Properties predicted by machine learning (not simulated directly):

[an ML model of a dielectric-dependent hybrid + SOC] La0.5Y0.5ScO3/CaSnO3 on PbSnO3(001) (remark: this method failed a lab check): electron barrier from the first layer into the second = -2.41 eV
[ML-DFT-HSE06] amorphous As67Al33 oxynitride with 35% N (remark: a learned potential made the glass): estimated gap with tail states = 3.49 eV